# Machine-learning estimates

ML-r2SCAN+rVV10 run on amorphous Si59Zn25Sn16 oxide (remark: a learned potential made the glass) finished: E-modulus = 72 GPa